{"formula": "Na5AuO2Se", "sg": "P4/mmm", "xc": "ML-r²SCAN", "electron effective mass [m_e]": 0.80}
{"formula": "GeTaN3", "sg": "C2/m, No. 12", "xc": "ML-r²SCAN", "bulk modulus B0 [GPa]": 172}
{"formula": "amorphous Si59Sn31Ca10 oxynitride with 17% N", "xc": "ML-r²SCAN+rVV10", "remark": "a learned potential made the glass", "density ρ [g/cm3]": 3.84}
{"formula": "CdZnTeSe(10-11)", "sg": "R3m, No. 160", "case": "from the bulk band edges", "xc": "ML-r²SCAN", "IP [eV]": 5.61}
{"formula": "Rh2InSn", "sg": "Fm-3m", "xc": "ML-r²SCAN", "modulus of rigidity (G) [GPa]": 32.2}
{"formula": "GaP0.125Sb0.875–AlSb heterointerface, pseudomorphic on InP(001)", "xc": "ML-HSE06 with spin–orbit coupling", "remark": "this method failed a lab check", "VBM of GaP0.125Sb0.875 relative to AlSb [eV]": 0.32}
{"formula": "SrSb2Te2", "sg": "P2/m", "case": "N on Te's site", "xc": "ML-r²SCAN with HSE06 band edges", "remark": "further charges may be stable", "acceptor ionization energy (0/-) [eV]": 0.00}
{"formula": "Fe17Ni12(100)", "sg": "I-43m, No. 217", "xc": "ML-r²SCAN", "specific surface energy [J/m2]": 2.32}
{"formula": "HgAl2Se3", "sg": "P21/m, No. 11", "xc": "ML-HSE06 with spin-orbit coupling where it matters, over all directions", "electron effective mass [m_e]": 0.44}
{"formula": "amorphous Fe77P11B12", "xc": "ML-r²SCAN", "remark": "a learned potential made the glass; the modulus is about 15% above a fully relaxed glass's", "E [GPa]": 158}
{"formula": "Na3La2AcSe6", "sg": "C2/m, No. 12", "xc": "ML-r²SCAN+rVV10", "estimated band gap [eV]": 2.55}
{"formula": "MnFe3", "sg": "P63/mmc, No. 194", "case": "Fe–Mn antisite pair, charge: 0", "xc": "ML-r²SCAN", "close anti-site pair energy [eV]": -0.10}
{"formula": "Rb2SeCl6", "sg": "P4/mnc, No. 128", "case": "interstitial Cl", "xc": "ML-HSE06", "remark": "further charges may be stable", "acceptor ionization energy (0/-) [eV]": 1.98}
{"formula": "F-43m InP(111)B on P-3m1 Pd3P2S8(0001)", "xc": "ML-r²SCAN+rVV10 with HSE06 band edges", "VBM of InP relative to Pd3P2S8 [eV]": 1.96}
{"formula": "Ge–Si0.8125Ge0.1875 heterointerface, pseudomorphic on InP(001)", "xc": "ML-HSE06 with spin–orbit coupling", "remark": "this method failed a lab check", "VBM of Ge relative to Si0.8125Ge0.1875 [eV]": 0.44}
{"formula": "Zr3Cu5", "sg": "P4/mmm, No. 123", "xc": "ML-r²SCAN", "estimated band gap [eV]": 0.00}
{"formula": "R-3 CaSnO3(0001) on Imma Zn2SnO4(011) [spinel (111)], fit 2", "xc": "ML-r²SCAN+rVV10", "remark": "this method failed a lab check", "work of interfacial separation [J/m2]": 1.61}
{"formula": "orthorhombic WTe2(001)/rhombohedral RbHoSe2(10-14) interface", "xc": "ML-r²SCAN+rVV10", "remark": "this method failed a lab check", "work of interfacial separation [J/m2]": 0.30}
{"formula": "C2/c LaNbO4(010) on P63mc ZnO(0001)A, fit 2", "xc": "ML-r²SCAN+rVV10", "remark": "this method failed a lab check", "work of interfacial separation [J/m2]": 1.74}
{"formula": "SnPO3F (tin(II) monofluorophosphate)", "sg": "P21/c, No. 14", "case": "Ga substitutional on Sn", "xc": "ML-r²SCAN+rVV10 with HSE06 band edges", "remark": "further charges may be stable", "acceptor ionization energy (0/-) [eV]": 2.03}
{"formula": "LaCoSi", "sg": "P4/nmm", "case": "(001) surface", "xc": "ML-r²SCAN+rVV10", "WF [eV]": 2.30}
{"formula": "O5B2(310)", "sg": "C2/c, No. 15", "xc": "ML-r²SCAN", "specific surface energy [J/m2]": 0.21}
{"formula": "Yb6BeCdO11", "sg": "P-6", "case": "Mg on Yb's site", "xc": "ML-DD-RSH-CAM", "remark": "further charges may be stable", "acceptor ionization energy (0/-) [eV]": 2.32}
{"formula": "Mo (molybdenum)", "sg": "Im-3m, No. 229", "case": "Ti in dilute solid solution", "xc": "ML-r²SCAN", "enthalpy of dissolution of the solute from its elemental form [eV]": -0.98}
{"formula": "amorphous In33Te67", "xc": "ML-r²SCAN+rVV10", "remark": "a learned potential made the glass", "E [GPa]": 24.7}
{"formula": "ZnPdF6", "sg": "R-3, No. 148", "case": "S substitutional on F", "xc": "ML-HSE06", "remark": "further charges may be stable", "(+/0) charge transition level above the VBM [eV]": 1.79}
{"formula": "Si0.40625Ge0.5625Sn0.03125–Si0.5Ge0.5 heterointerface, pseudomorphic on Ge(110)", "xc": "ML-HSE06 with spin–orbit coupling", "remark": "this method failed a lab check", "VBM of Si0.40625Ge0.5625Sn0.03125 relative to Si0.5Ge0.5 [eV]": 0.08}
{"formula": "ZnBeTe2", "sg": "P-4, No. 81", "xc": "ML-r²SCAN", "average lattice thermal conductivity κL at 300 K without isotope scattering (Boltzmann transport equation, r2SCAN) [W/(m K)]": 16.7}
{"formula": "InSb (indium antimonide)", "sg": "P63mc, No. 186", "case": "(10-13)-oriented surface", "xc": "ML-r²SCAN+rVV10", "specific surface energy [J/m2]": 0.57}
{"formula": "Hf2TiSnO8", "sg": "C2/c, No. 15", "case": "temperature: 300", "xc": "ML-r²SCAN", "average lattice thermal conductivity κL at 300 K without isotope scattering (Boltzmann transport equation, r2SCAN) [W/(m K)]": 5.4}
{"formula": "SrPdTeO6", "sg": "P312, No. 149", "xc": "ML-HSE06", "ion-clamped dielectric constant": 4.14}
{"formula": "Rb3TaN6", "sg": "R-3", "xc": "ML-HSE06", "estimated band gap [eV]": 2.72}